Learned estimates of DFT results for known or invented materials (not simulated directly).

Calculations on the (001) surface of Mg2Sc3TiAlCu9Ni4 [P4/nmm] with ML-RPBE yield a *CO adsorption energy ΔE from RPBE of -1.01 eV. With ML-RPBE, we obtain for the (100) surface of UFe4Cu8 [I4/mmm] an energy of hydrogen adsorption with the revised Perdew–Burke–Ernzerhof (RPBE) functional of -0.46 eV. With an ML model of the study of adsorption in HSE06 (starting from r²SCAN's structures), we obtain for the orthorhombic SnSrO$_3$ (001) surface [Pnma] a F adsorption energy (HSE06) of 0.39 eV. With ML-RPBE, we obtain for the tetragonal Ni$_{12}$FeGe$_3$ (102) surface [P4/mmm] an energy of nitrogen adsorption with the revised Perdew–Burke–Ernzerhof (RPBE) functional of -0.11 eV. With an ML model of the study of adsorption in HSE06+D4 (starting from r²SCAN's structures), we obtain for the tetragonal PbLa$_2$BaS$_5$ (112) surface [I4/mcm] a H adsorption energy (HSE06+D4) of 0.49 eV. Calculations on the orthorhombic MoSnO$_4$ (151) surface [Cmmm] with ML-RPBE yield an energy of hydrogen adsorption with the revised Perdew–Burke–Ernzerhof (RPBE) functional of -0.47 eV. Calculations on the rhombohedral ordered Hf$_{0.25}$Zr$_{0.75}$C (01$\bar{1}$8) surface [R$\bar{3}$m] with ML-RPBE yield a *OH adsorption energy ΔE from RPBE of -0.09 eV. With ML-DFT (r2SCAN), we obtain for the (10-10) surface of BaNi5 [P6/mmm] a NH$_3$ adsorption energy (r2SCAN) of -0.79 eV. Calculations on the rhombohedral SrCuO$_2$ (01$\bar{1}$2) surface [R$\bar{3}$m] with ML-RPBE yield an energy of sulfur adsorption with the revised Perdew–Burke–Ernzerhof (RPBE) functional of 0.39 eV. With ML-BEEF-vdW, on RPBE's structures, we obtain for the (130) surface of LaMoFe11 [Imm2] an adsorption energy ΔE_H calculated with the BEEF-vdW functional of -0.70 eV. Calculations on the tetragonal Ru$_7$Al$_4$Sc$_3$Zr$_6$Ca (111) surface [P4/mmm] with an ML model of the study of adsorption in HSE06+D4 (starting from r²SCAN's structures) yield a NH$_3$ adsorption energy (HSE06+D4) of -1.38 eV. With ML-BEEF-vdW, on RPBE's structures, we obtain for the (001) surface of CeMnBC [P4/nmm] an E$_{ads}$ of COOH (BEEF-vdW) of -1.77 eV. Calculations on the hexagonal FeInO$_3$ (0001) surface [P6$_3$/mmc] with an ML model of the study of adsorption in HSE06 (starting from r²SCAN's structures) yield a H adsorption energy (HSE06) of -1.15 eV. With an ML model of the study of adsorption in HSE06 (starting from r²SCAN's structures), we obtain for the cubic Rh$_6$Ga$_2$B (111) surface [Fm$\bar{3}$m] a Cl adsorption energy (HSE06) of -1.15 eV. Calculations on the (110) surface of Fe2RhSi [F-43m] with ML-RPBE yield a *COOH adsorption energy ΔE from RPBE of -0.82 eV. Calculations on the tetragonal InPt$_{12}$Mg$_3$ (102) surface [P4/mmm] with an ML model of the study of adsorption in HSE06+D4 (starting from r²SCAN's structures) yield a H adsorption energy (HSE06+D4) of -0.85 eV. Calculations on the tetragonal ordered LaP$_{0.2}$As$_{0.8}$ (001) surface [I4/mmm] with ML-RPBE yield an energy of nitrogen adsorption with the revised Perdew–Burke–Ernzerhof (RPBE) functional of 0.62 eV. Calculations on the (0001) surface of BaNi [P63/mmc] with ML-RPBE yield an energy of hydrogen adsorption with the revised Perdew–Burke–Ernzerhof (RPBE) functional of -0.40 eV. With an ML model of the study of adsorption in HSE06+D4 (starting from r²SCAN+rVV10's structures), we obtain for the cubic Ni$_3$Pt (211) surface [Pm$\bar{3}$m] a CO adsorption energy (HSE06+D4) of -2.02 eV. Calculations on the monoclinic Pt$_2$BaO$_5$ (100) surface [C2/c] with an ML model of the study of adsorption in HSE06+D4 (starting from r²SCAN's structures) yield a Cl adsorption energy (HSE06+D4) of -0.45 eV. Calculations on the hexagonal Al$_2$FeY$_6$ (10$\bar{1}$1) surface [P$\bar{6}$2m] with ML-RPBE yield an energy of carbon adsorption with the revised Perdew–Burke–Ernzerhof (RPBE) functional of 1.11 eV. With ML-RPBE, we obtain for the orthorhombic Sn$_2$FeMn$_4$Ta$_8$Th$_4$ (110) surface [Imm2] an energy of oxygen adsorption with the revised Perdew–Burke–Ernzerhof (RPBE) functional of -2.75 eV. With ML-DFT (r2SCAN), we obtain for the orthorhombic Mg$_6$Si$_2$Ge (100) surface [Immm] a r²SCAN adsorption energy of N of -0.30 eV. With an ML model of the study of adsorption in HSE06 (starting from r²SCAN's structures), we obtain for the (021) surface of LaY3LuGe [Pm] an energy of adsorption of CO from the Heyd–Scuseria–Ernzerhof (HSE06) functional of -3.22 eV. With ML-RPBE, we obtain for the rhombohedral ordered Sr$_{0.5}$Ba$_{1.5}$Ge$_{0.5}$Si$_{0.5}$ (0001) surface [R$\bar{3}$m] a *OOH adsorption energy ΔE from RPBE of 1.87 eV. With ML-BEEF-vdW, on RPBE's structures, we obtain for the rhombohedral BiIn$_5$ (01$\bar{1}$8) surface [R32] an adsorption energy ΔE_N calculated with the BEEF-vdW functional of 1.15 eV. Calculations on the monoclinic MgDy$_2$S$_4$ (001) surface [C2/m] with an ML model of the study of adsorption in HSE06 (starting from r²SCAN's structures) yield an energy of adsorption of CO from the Heyd–Scuseria–Ernzerhof (HSE06) functional of -0.41 eV. With an ML model of the study of adsorption in HSE06 (starting from r²SCAN's structures), we obtain for the triclinic GaBiCs$_2$GeSe$_3$ (001) surface [P$\bar{1}$] an energy of adsorption of CO from the Heyd–Scuseria–Ernzerhof (HSE06) functional of -0.07 eV. Calculations on the (010) surface of ZrFe6Ga6 [Immm] with an ML model of the study of adsorption in HSE06 (starting from r²SCAN's structures) yield a H adsorption energy (HSE06) of -0.75 eV. Calculations on the (20-1) surface of K3Sc6In10Sn9W9 [C2] with an ML model of the study of adsorption in HSE06+D4 (starting from r²SCAN's structures) yield a H adsorption energy (HSE06+D4) of -0.73 eV. Calculations on the (012) surface of AcPdTl [Pnma] with an ML model of the study of adsorption in HSE06+D4 (starting from r²SCAN's structures) yield an O adsorption energy (HSE06+D4) of -1.81 eV. Calculations on the (001) surface of CaCo2Ag [Pmma] with ML-RPBE yield an energy of sulfur adsorption with the revised Perdew–Burke–Ernzerhof (RPBE) functional of -1.95 eV.